orthorhombic CoCuGeSe<sub>3</sub> in Pmma, Cu vacancy hopping, path: the easiest by ML-r2SCAN on a learned potential's paths -> migration barrier 0.78 eV